Rough figures, taken from calculations and perturbed at random.

The short answer is that the approximate r²SCAN binding energy (positive if they attract) (Cl_Te(+1) + v_Te(+2) → Cl_Te–v_Te(+3)) for the Cl-vacancy pair (Cl_Te–V_Te) in CdTe is -0.64 eV.
For Cd on In's site next to a vacancy of P in zinc-blende InP (F-43m), the binding energy (positive if they attract) (Cd_In(-1) + v_P(+3) → Cd_In–v_P(+2)) expected from approximate r²SCAN is 1.8 eV.
Within the approximate HSE06 approximation, the binding energy (positive if they attract) (Fermi level at the valence band's top) for the Ti-vacancy pair (Ti_Hf–V_O) in hafnon (HfSiO4) takes the value about 0.35 eV.
The entry for the C-Sn pair (C_O–Sn_Ga) in β-Ga2O3 (C2/m) records the approximate HSE06 binding energy (positive if they attract) (C_O(0) + Sn_Ga(+1) → C_O–Sn_Ga(+1)) as 0.30 eV.
For the La-Mg pair (La_Hf–Mg_Hf) in m-HfO2 (remark: the host may rearrange around La_Hf–Mg_Hf(0)), approximate PBE0 gives the binding energy (positive if they attract) (La_Hf(0) + Mg_Hf(0) → La_Hf–Mg_Hf(0)) as about 1.68 eV.
This section concerns the La-N pair (La_Zr–N_O) in monoclinic ZrO2 (P21/c), whose binding energy (positive if they attract) (La_Zr(-1) + N_O(+4) → La_Zr–N_O(+3)) in approximate r²SCAN is 1.47 eV.
Checked the approximate HSE06 binding energy (positive if they attract) (Cl_S(+1) + Ti_Mo(-1) → Cl_S–Ti_Mo(0)) for the Cl-Ti pair (Cl_S–Ti_Mo) in molybdenite (MoS2) (P63/mmc) and got 1.31 eV.
Checked the approximate HSE06 binding energy (positive if they attract) (Ca_Hf(-2) + Ti_Hf(-1) → Ca_Hf–Ti_Hf(-3)) for the Ca-Ti pair (Ca_Hf–Ti_Hf) in monoclinic HfO2 and got -0.21 eV.
Estimated binding energy (positive if they attract) (Ba_Hf(0) + F_O(+1) → Ba_Hf–F_O(+1)) for the Ba-F pair (Ba_Hf–F_O) in baddeleyite-type HfO2 (remark: the host may rearrange around Ba_Hf–F_O(+1); the host may rearrange around Ba_Hf(0)) (approximate HSE06): about 0.89 eV.
Evaluating the binding energy (positive if they attract) (Te_Si(0) + Te_Si(+1) → Te_Si–Te_Si(+1)) for the Te-Te pair (Te_Si–Te_Si) in Si with approximate HSE06 gives about 1.06 eV.
For a system consisting of the P-vacancy pair (P_C–V_C) in 4H-SiC (P63mc), the approximate r²SCAN binding energy (positive if they attract) (P_C(+1) + v_C(+2) → P_C–v_C(+3)) is about -0.63 eV.
With exchange and correlation described by approximate HSE06, the binding energy (positive if they attract) (Sb_Si(+1) + Se_Si(+1) → Sb_Si–Se_Si(+2)) for Sb on Si's site next to Se on Si's site in diamond cubic Si (Fd-3m) is -0.42 eV.
Turning to C on O's site next to F on O's site in α-Al2O3 (R-3c), the approximate PBE0 binding energy (positive if they attract) (C_O(0) + F_O(+1) → C_O–F_O(+1)) amounts to about 0.1 eV.
For the Al-Mg pair (Al_Zr–Mg_Zr) in baddeleyite (ZrO2) (remark: the host may rearrange around Al_Zr–Mg_Zr(-1)), approximate PBE0 gives the binding energy (positive if they attract) (Al_Zr(-1) + Mg_Zr(0) → Al_Zr–Mg_Zr(-1)) as 0.89 eV.
Applied to B on Si's site next to B on Si's site in HfSiO4 (I41/amd) (remark: the host may rearrange around B_Si–B_Si(+1); a lower state of B_Si–B_Si(+1) may be missing), approximate r²SCAN gives the binding energy (positive if they attract) (B_Si(0) + B_Si(+1) → B_Si–B_Si(+1)) as about 0.82 eV.
System: the B-Sc pair (B_C–Sc_Si) in 4H-SiC (P63mc) (remark: B_C–Sc_Si(+3) can rearrange into a lower defect; B_C–Sc_Si(+3) has rearranged away from the named sites; B_C–Sc_Si can rearrange into a lower defect); functional: approximate HSE06; binding energy (positive if they attract) (B_C(+1) + Sc_Si(0) + 2 h⁺ → B_C–Sc_Si(+3)): about 2.0 eV.
In the approximate r²SCAN description of the Nb-Si pair (Nb_Hf–Si_Hf) in monoclinic HfO2, the binding energy (positive if they attract) (Nb_Hf(0) + Si_Hf(0) → Nb_Hf–Si_Hf(0)) is -0.1 eV.
Next is the Mg-Zr pair (Mg_Al–Zr_Al) in AlN, where approximate r²SCAN puts the binding energy (positive if they attract) (Mg_Al(-1) + Zr_Al(+1) → Mg_Al–Zr_Al(0)) at about 0.87 eV.
